{"compound": "tetragonal CaMgPF", "space_group": "P4/nmm, No. 129", "method": "ML-DFT-r2SCAN", "highest phonon frequency [cm-1]": 456}
{"compound": "tetragonal Cu2HgSiS4", "space_group": "I-42m, No. 121", "method": "ML-DFT-r2SCAN", "highest phonon frequency [cm-1]": 514}
{"compound": "triclinic Te4O7", "space_group": "P-1, No. 2", "method": "ML-DFT-r2SCAN", "highest phonon frequency [cm-1]": 770}
{"compound": "tetragonal YCrO", "space_group": "P4/nmm, No. 129", "method": "ML-DFT-r2SCAN", "highest phonon frequency [cm-1]": 517}